Predictions of a model fitted to DFT for real and hypothetical materials (not simulated directly)

## Ca4SnN4 (P21/c), nitrogen self-interstitial (N_i), defect formation energy minimized over growth conditions
ML-r2SCAN with HSE06 band edges results
remark: further charges may be stable
defect formation energy at mid-gap: 1.7 eV

## amorphous Ni61Cu39 at 2.973 g/cm³
ML-r2SCAN+rVV10 results
remark: a learned potential made the glass
energy of formation ΔEf: 0.3 eV per atom

## MgTi2O5(001) (Cmcm)/Y2SiO5(20-1) (C2/c) heterojunction, coincidence cell 2
ML-r2SCAN+rVV10 with HSE06 band edges results
VBO (MgTi2O5 − Y2SiO5): 0.0 eV

## TlAgMnBr4 (P21/m), (001) surface, from the bulk band edges
ML-r2SCAN+U results
VBM depth below vacuum: 6.2 eV

## Sr0.6Ta0.4O1.6 deposited on GaN
ML-r2SCAN with hybrid band edges results
remark: a learned potential made the glass; this method failed a lab check
electron injection barrier: 1.8 eV

## CuSb2 (P43212), vacancy on the antimony sublattice (VSb)
ML-HSE06 results
remark: further charges may be stable
acceptor ionization energy (0/-): 0.4 eV

## Ti3Pd5 on 4H-SiC(000-1)
ML-r2SCAN results
interfacial energy: 1.5 J/m2

## KLiNiH6 (P6322)
ML-r2SCAN results
CBM effective mass: 0.9 m_e

## Pd(111)/1L-WSi2N4 contact
ML-r2SCAN+rVV10 results
unrelaxed work of separation W_sep: 0.6 J/m2

## Th10Zr2Ti3O30 (P2/m)
ML-r2SCAN+rVV10 results
ΔEf: -3.9 eV per atom

## AgPdAuO4 (Imma)
ML-r2SCAN+rVV10 results
effective mass of holes: 2.4 m_e

## KLaSe2 (R-3m), for T = 300 K
ML-r2SCAN+rVV10 results
lattice thermal conductivity without isotope scattering: 4 W/m-K